Surrogate-model predictions

ML-predicted HSE06 predicts that an Ag-on-Hf substitution next to a B-on-Hf substitution (AgHf–BHf) in monoclinic HfO₂ (remark: shallow levels aren't counted) has a transition level above valence band (0/-1) of 0.98 eV.